Surrogate-model predictions for possibly hypothetical materials:

According to ML-r2SCAN+rVV10, glassy AlZrLaOx (Al:Zr:La = 69:23:8) (remark: a learned potential made the glass) has a density of 4.1 g/cm³. At the ML-DFT (r2SCAN) level, α-FeSi₂/germanium(001) shows an interface energy of 1.7 J/m². At the ML-DFT (r2SCAN) level, amorphous Si58La26Y16 oxide (remark: a learned potential made the glass) shows a predicted gap with tail states of 4.6 eV. According to ML-DFT (r2SCAN), YCo₃ (space group Cmcm) has a bulk modulus of 112 GPa. According to ML-DFT (r2SCAN), the (112) surface of Hf2NbFe (space group P4/nmm) has a surface energy of 2.1 J/m2. According to ML-hybrid DFT (HSE06), aluminum substituting for magnesium in Mg₂SnGeN₄ (space group Pmn2₁) (remark: further charges may be stable) has a transition level above valence band (+1/0) of 2.7 eV. At the ML-DFT (r2SCAN) level, a copper gate electrode on amorphous silica (remark: a learned potential made the glass; this method failed a lab check) shows an effective work function of 4.1 eV. At the ML-r2SCAN+rVV10 with HSE06 band edges level, 1L-BiOI supported on 1T-TaSe₂ (remark: this method failed a lab check) shows an electron barrier of 0.2 eV.